Estimated by a model fitted to DFT

Crystal & Theory & Remark & Work of separation [J/m²] \\
\hline
Fm-3m Ag(100) on Cmmm Ta5B6(010) & estimated r2SCAN+rVV10 & - & 2.84 \\
SrZnO$_2$ (101) [Pnma]/Ba$_2$ZnAs$_2$ (010) [Ibam] & estimated r2SCAN+rVV10 & - & 0.87 \\
C (111) [Fd-3m]/InP (100) [F-43m] & estimated r2SCAN+rVV10 & - & 2.57 \\
La$_2$O$_2$Se (0001) [P-3m1]/TiS$_2$ (0001) [P-3m1] & estimated r2SCAN+rVV10 & - & 0.52 \\
Pt (100) [Fm-3m]/InGaSb$_2$ (100) [P-4m2] [zincblende (110)] & estimated r2SCAN+rVV10 & this method failed a lab check: work of separation & 3.26 \\
ScSe (100) [Fm-3m]/PbTi$_3$O$_7$ (001) [P2$_1$/m] & estimated r2SCAN+rVV10 & this method failed a lab check: work of separation & 1.38 \\
Pnma GeSe(100) on Fm-3m CdO(100) & estimated r2SCAN+rVV10 & - & 0.64 \\
NdPt$_2$ (110) [Fd-3m]/NaInS$_2$ (10-14) [R-3m] & estimated r2SCAN+rVV10 & this method failed a lab check: work of separation & 1.47 \\
Imm2 Cu2SnTe3(101) on P63/mmc Mo2GaC(0001) & estimated r2SCAN+rVV10 & - & 2.8 \\
MgPd (111) [Pm-3m]/TiGe$_2$ (111) [Fddd] & estimated r2SCAN+rVV10 & - & 2.74 \\
SrHg (110) [Pm-3m]/Be (0001) [P6$_3$/mmc] & estimated r2SCAN+rVV10 & - & 1.87 \\
Er (0001) [P6$_3$/mmc]/IrO$_2$ (101) [P4$_2$/mnm] & estimated r2SCAN+rVV10 & - & 5.81 \\
Mo$_3$Al$_2$C (100) [P4$_1$32]/Zr$_3$GeO$_8$ (001) [I-42m] & estimated r2SCAN+rVV10 & this method failed a lab check: work of separation & 2.04 \\
BeSiN$_2$ (010) [Pna2$_1$]/AlF$_3$ (01-12) [R-3c] & estimated r2SCAN+rVV10 & - & 1.35 \\
Ga (111) [Cmce]/Mo$_3$B$_2$ (201) [P4/mbm] & estimated r2SCAN+rVV10 & - & 2.87 \\
NbAs (103) [I4$_1$md]/K$_2$PtS$_2$ (011) [Immm] & estimated r2SCAN+rVV10 & this method failed a lab check: work of separation & 0.46 \\
TiN (001) on top of MoSi$_2$ (110) (molybdenum disilicide type) & estimated r2SCAN+rVV10 & this method has passed no lab check, and failed one on pairs that react & 1.95 \\
Ba$_2$SnO$_4$ (001) [I4/mmm]/KDyS$_2$ (10-14) [R-3m] & estimated r2SCAN+rVV10 & - & 1.03 \\
Cmcm AgCuS(010) on Fm-3m NaCl(100) & estimated r2SCAN+rVV10 & - & 0.24 \\
Ni$_3$S$_2$ (01-12) [R32]/Ba$_3$P$_4$ (010) [Fdd2] & estimated r2SCAN+rVV10 & this method failed a lab check: work of separation & 1.53 \\
Al (001) on top of WO$_3$ (010) (monoclinic tungsten trioxide type) & estimated r2SCAN+rVV10 & this method failed a lab check: a work of adhesion's change between two substrates & 1.6 \\
ScB$_2$ (0001) [P6/mmm]/Ni$_3$P (101) [I-4] & estimated r2SCAN+rVV10 & - & 3.95 \\
Ti$_5$Al$_2$C$_3$ (0001) [R-3m]/LuIr$_2$ (110) [Fd-3m] & estimated r2SCAN+rVV10 & - & 5.01 \\
Cu$_3$Au (111) on top of IrSi (011) (MnP type) & estimated r2SCAN+rVV10 & this method has passed no lab check, and failed one on pairs that react & 2.89 \\
SrHg (100) [Pm-3m]/Ba$_2$Bi$_2$O$_5$ (100) [P2$_1$/c] & estimated r2SCAN+rVV10 & this method failed a lab check: work of separation & 1.33 \\
AlP (111)A [F-43m]/ZnS (111)A [F-43m] & estimated r2SCAN+rVV10 & - & 1.25 \\
Pm-3m YbIn(110) on I41/amd Sn(101) & estimated r2SCAN+rVV10 & - & 1.62 \\
Pd$_3$S (110) [Cmcm]/Ga$_2$Se$_3$ (010) [Cc] & estimated r2SCAN+rVV10 & this method failed a lab check: work of separation & 1.5 \\
Ta (110) (Im3̄m) deposited on LiCoO₂ (101̄4) (R3̄m) & estimated r2SCAN+rVV10 & this method failed a lab check: work of separation & 4.06 \\
Tl (0001) on top of PtSi (210) (MnP type) & estimated r2SCAN+rVV10 & this method has passed no lab check, and failed one on pairs that react & 1.33 \\
BaTe$_3$ (100) [P-42$_1$m]/AlP (111)B [F-43m] & estimated r2SCAN+rVV10 & - & 0.77 \\
P-3m1 Co2AlSi2(0001) on Fm-3m Rb2Se(111) & estimated r2SCAN+rVV10 & this method failed a lab check: work of separation & 0.44 \\